# Approximate values from a learned model for known or invented materials (not simulated directly)

compound  space group  case  method  remark  result
MgHgBe2S4  I-42m  Hg on Be's site, in the growth that favours it most  ML-r²SCAN+rVV10 with HSE06 band edges  further charges may be stable  formation energy with Fermi level in mid gap 0.15 eV
Au3O3N  Pmc21, No. 26  -  ML-r²SCAN  -  bulk modulus 56 GPa
In4Sb2Te2Se  Cc, No. 9  palladium substitutional on indium  an ML model of the study of a defect (r²SCAN+rVV10, against HSE06's band edges, with one trapped carrier's self-interaction removed)  further charges may be stable  defect's formation energy in mid-gap, under the growth that favours it 2.25 eV
V2SnGeS7  Pnnm  -  ML-HSE  -  estimated band gap 1.45 eV
Sr25Be2Zn3H10  P4mm  -  ML-r²SCAN  -  estimated band gap 0.00 eV
amorphous Sn–Ge–Zn–Ti–O (17.1 at.% Sn, 8.4 at.% Ge, 4.9 at.% Zn, 4.5 at.% Ti and 65 at.% O)  -  -  ML-r²SCAN+rVV10  a learned potential made the glass  Young's modulus 108 GPa
amorphous B–Sr–O–N (24.8 at.% B, 23.8 at.% Sr, 32.4 at.% O and 19 at.% N)  -  -  ML-r²SCAN  a learned potential made the glass  static dielectric constant 10.1
Cu2CdO4  I41/amd, No. 141  -  ML-r²SCAN+U  -  formation energy -0.75 eV per atom